Surrogate-model predictions

compound, space group, system, theory, result
monoclinic HfO2, P2_1/c, substitutional Be on the Hf site complexed with substitutional Ni on the Hf site, ML-estimated DFT-HSE06, binding energy Eb for Be_Hf (q = -1) + Ni_Hf (q = 0) → (Be_Hf–Ni_Hf) (q = -1) (positive = bound) 1.16 eV
alpha-quartz SiO2, P3221, Te on O's site next to a vacancy of Si, surrogate DFT-HSE06, binding energy Eb for Fermi energy at mid-gap (positive = bound) 8.18 eV
2H-WSe2, -, substitutional As on the Se site complexed with substitutional N on the Se site, ML-DFT-HSE06, binding energy Eb for neutral pair from neutral constituents (positive = bound) 0.34 eV
beta-Si3N4, -, substitutional Nb on the Si site complexed with substitutional Sc on the Si site, ML-predicted DFT-HSE06, binding energy Eb for Fermi energy at the conduction band edge (positive = bound) -0.5 eV
hexagonal La2O3, P-3m1, substitutional Ge on the La site complexed with interstitial Co, ML-estimated DFT-HSE06, binding energy Eb for Ge_La (q = -3) + Co_i (q = -1) → (Ge_La–Co_i) (q = -4) (positive = bound) 1.05 eV
α-Al2O3, R-3c, Ca on Al's site next to Cu on Al's site, surrogate DFT-HSE06, binding energy Eb for Ca_Al (q = 0) + Cu_Al (q = +1) → (Ca_Al–Cu_Al) (q = +1) (positive = bound) 0.86 eV
h-BN, P6_3/mmc, substitutional As on the N site complexed with interstitial Na, ML-predicted DFT-HSE06, binding energy Eb for neutral pair from neutral constituents (positive = bound) 1.5 eV
zinc-blende GaP, F-43m, I on P's site next to S on P's site, surrogate DFT-HSE06, binding energy Eb for I_P (q = 0) + S_P (q = +1) → (I_P–S_P) (q = +1) (positive = bound) 0.12 eV
diamond (C), -, B substitutional complexed with a Mo substitutional, ML-estimated DFT-HSE06, binding energy Eb for neutral pair from neutral constituents (positive = bound) 4.86 eV
diamond cubic Si, -, N substitutional complexed with a Si interstitial, estimated DFT-HSE06, binding energy Eb for N_Si (q = 0) + Si_i (q = +1) → (N_Si–Si_i) (q = +1) (positive = bound) 3.59 eV
wurtzite GaN, P6_3mc, substitutional C on the N site complexed with substitutional F on the N site, surrogate DFT-HSE06, binding energy Eb for C_N (q = -1) + F_N (q = +2) → (C_N–F_N) (q = +1) (positive = bound) 1.12 eV
Ge-I, -, Sb substitutional complexed with interstitial Cr, ML-estimated DFT-HSE06, binding energy Eb for Sb_Ge (q = +1) + Cr_i (q = +1) → (Sb_Ge–Cr_i) (q = +2) (positive = bound) -0.18 eV
2H-MoS2, P63/mmc, In on Mo's site next to P on S's site, ML-predicted DFT-HSE06, binding energy Eb for In_Mo (q = -1) + P_S (q = -1) → (In_Mo–P_S) (q = -2) (positive = bound) -0.38 eV
4H-SiC, P6_3mc, substitutional Ga on the Si site complexed with substitutional Ti on the C site, ML-DFT-HSE06, binding energy Eb for Ga_Si (q = -1) + Ti_C (q = +1) → (Ga_Si–Ti_C) (q = 0) (positive = bound) 1.06 eV
bixbyite In2O3, Ia-3, Zr on In's site next to interstitial N, surrogate DFT-HSE06, binding energy Eb for Zr_In (q = +1) + N_i (q = +1) → (Zr_In–N_i) (q = +2) (positive = bound) -0.05 eV
2H-WS2, P6_3/mmc, substitutional N on the S site complexed with interstitial O, surrogate DFT-HSE06, binding energy Eb for Fermi energy at mid-gap (positive = bound) 0.66 eV